# Properties predicted by machine learning for real and hypothetical materials

Within ML-r²SCAN + spin-orbit coupling, SnP4S7 (space group P21/m, no. 11) is found to have a conduction spin splitting coefficient α of 0.0000 eV Å.